| compound | functional | remark | effective work function [eV] |
|---|---|---|---|
| interface between CdTi and a-HfO2 | ML-r2SCAN | a learned potential made the glass; this method failed a lab check | 3.56 |